Approximate values: calculated results with some random noise added.

We consider a film of crystalline TiAlN₂ on amorphous HfO₂, with 2 O/nm² at the interface (remark: a learned potential made the glass), for which the approximate r2SCAN meta-GGA unrelaxed work of separation is about 4.18 J m⁻².
The predicted unrelaxed work of separation for crystalline Ru3Pt on amorphous ZrO2 with 2 O/nm² between them (remark: a learned potential made the glass), using approximate r2SCAN meta-GGA, is about 2.03 J m⁻².
Density functional theory with approximate r2SCAN+rVV10 puts the unrelaxed work of separation W_sep for monolayer SnS2 on VS2 at 0.29 J m⁻².
Based on approximate r2SCAN+rVV10, the unrelaxed work of separation W_sep for a Ti₂CCl₂ contact to 1L GaTe is estimated at 0.34 J m⁻².
